Surrogate-model predictions

Compound	Symmetry	System	Functional	Result
crystalline InGaZnO4, with Ga and Zn ordered in rows	-	one La atom in place of a host Zn atom and Sc at a site normally held by Ga side by side	ML-HSE06	binding energy (positive if they attract) (between neutral defects) 0.1 eV
diamond cubic Si	Fd-3m	H_i defect next to Si at an interstitial site	ML-predicted HSE06	binding energy with pair and constituents neutral 2.33 eV
4H-SiC	P63mc	Be on Si's site next to interstitial Fe	ML-estimated HSE06	complex binding energy with E_F at the valence band's top 2.38 eV
zinc-blende GaP	F-43m	S on the P sublattice immediately neighbouring Be on the Ga sublattice	surrogate HSE06	binding energy (positive if they attract) (Fermi level at the conduction band's bottom) 0.63 eV
cubic BN	-	substitutional Y on the B site adjacent to a single N vacancy	surrogate HSE06	association energy for Y_B(0) + v_N(-1) → Y_B–v_N(-1) 4.3 eV
alpha-Al2O3	-	nearest-neighbor pair of substitutional Mg on the Al sublattice and a Cu_Al substitution	surrogate HSE06	complex binding energy, Cu_Al(-1) + Mg_Al(-1) → Cu_Al–Mg_Al(-2) -0.26 eV
wurtzite BeO	-	In-on-Be substitution with substitutional Li on the Be site as its nearest neighbour	surrogate HSE06	neutral-state association energy 7.47 eV
monoclinic ZrO2	-	N substituting for O with one O atom in an interstitial position as its nearest neighbour	ML-predicted HSE06	fixed-charge binding energy (q = +3) 2.82 eV
monoclinic HfO2	-	Sr on Hf's site next to interstitial Na	ML-predicted HSE06	binding energy (positive if they attract) (Sr_Hf(+1) + Na_i(+1) → Sr_Hf–Na_i(+2)) 0.09 eV
bulk 2H-MoS2	-	B on Mo's site next to Nb on Mo's site	ML-predicted HSE06	neutral binding energy 0.33 eV
α-GaN	-	Ta_Ga-Zr_Ga complex	estimated HSE06	binding energy (positive if they attract) (Ta_Ga(+2) + Zr_Ga(+1) → Ta_Ga–Zr_Ga(+3)) -0.78 eV
monoclinic Ga2O3	-	C on Ga's site next to Ge on Ga's site	ML-HSE06	binding energy (positive if they attract) (C_Ga(+2) + Ge_Ga(+1) → C_Ga–Ge_Ga(+3)) -0.38 eV
CuAu-I ordered InGaAs2	P-4m2	Y atom occupying an In site next to an In vacancy, an ordered alloy	ML-HSE06	binding energy (attraction positive) for Y_In(0) + v_In(0) → Y_In–v_In(0) 0.23 eV
alpha-quartz GeO2	-	nearest-neighbor pair of Te on the O site and Nb in place of one Ge atom	ML-predicted HSE06	pair binding energy at total charge +1 0.44 eV
cubic In2O3	-	O monovacancy immediately neighbouring the As-on-O substitution	estimated HSE06	binding energy for all-neutral constituents 2.13 eV
diamond-cubic Ge	-	1NN complex of one Te atom in place of a host Ge atom with one Zn atom in place of a host Ge atom	ML-HSE06	complex binding energy with E_F at the valence band's top 1.45 eV